Machine-learning estimates, not calculations

formula & method & separation work [J m-2] \\
\hline
TbTe(100)/PtSi(100) interface & ML-predicted r2SCAN+rVV10 & 1.79 \\